Properties predicted by machine learning for possibly hypothetical materials (not calculations).

With ML-DFT-r2SCAN, we obtain for a neutral vacant tellurium site in Ir₉Te₂Sb (P4/mmm) (μ_Te at the Te-rich limit) a defect formation energy of 1.2 eV.

With an ML model of a dielectric-dependent hybrid + spin-orbit coupling, we obtain for β-In0.5Ga1.5O3/β-Al0.5In0.25Ga1.25O3 on β-Al0.25Ga1.75O3(010) (remark: this method failed a lab check) a conduction band offset of the second layer with respect to the first layer of 0.7 eV.

With ML-DFT-r2SCAN, we obtain for the (111) Pt₂CoH₆ surface (Fm3̄m) a specific surface energy of 0.3 J m⁻².

Calculations on indium at the tin position in Ta₂FeNiSn₂ (I4̄2d) (in the growth environment that most promotes this defect) with ML-r2SCAN with HSE06 band edges (remark: further charges may be stable) yield a formation energy for E_F in the middle of the band gap of 0.9 eV.

Calculations on an InSb(100)/Cu₃VSe₄(100) stack with ML-r2SCAN+rVV10 with HSE06 band edges yield a valence band offset of the film with respect to the substrate of 1.2 eV.

With ML-DFT-r2SCAN, we obtain for a neutral vacant sulfur site in CoSbS (P2₁3) (μ_S at the S-rich limit) a defect formation energy of 3.1 eV.

Calculations on TlPbMnCl₅ (P4/nmm) with ML-DFT-HSE06 yield a predicted E_g of 4.5 eV.

With ML-DFT-HSE06, we obtain for Cs₃OsN₃ (Cmcm) a predicted E_g of 2.9 eV.